Please note that all values here are machine-learned estimates of the indicated method's results, not actual calculations or measurements. Some random noise has been added.

We report the ML-estimated r²SCAN solute segregation energy (energy with the dopant at its preferred interface site less that with it in the semiconductor) for one N atom in place of a host Ge atom placed at the TiGe2-on-Ge(111) interface (remark: an idealized interface) as -3.2 eV.
The short answer is that the ML-estimated r²SCAN segregation energy for the Sb_Si substitutional defect sitting between the Au3Cu film and the Si(100) surface (remark: an idealized interface) is -0.7 eV.
In this work, the segregation energy for an interstitial N atom where Yb3Ge5 meets Si(111) (remark: an idealized interface) at the ML-estimated r²SCAN level is about -2.6 eV.
The ML-estimated r²SCAN data give the dopant segregation energy (positive if the dopant prefers the semiconductor interior to every interface site) for B at an interstitial site located at the Si(100)/Hf5Ge3 boundary (remark: an idealized interface) as -3.6 eV.
We consider the Pt3Si/SiGe(100) interface with an interstitial N atom (remark: an idealized interface), for which the ML-estimated r²SCAN segregation energy per dopant atom is about -2.5 eV.
This section concerns the Sn/Ge(100) interface with substitutional In (remark: an idealized interface), whose interfacial segregation energy in ML-estimated r²SCAN is -0.90 eV.
The ML-estimated r²SCAN prediction for the segregation energy per dopant atom of a single C atom replacing Si at the boundary between SiGe(110) and a film of Yb (fcc) (remark: an idealized interface) is -0.8 eV.
Here the dopant segregation energy for Mo on Si(110) with a single Zn interstitial at the interface (remark: an idealized interface) is given by ML-estimated r²SCAN as -2.4 eV.
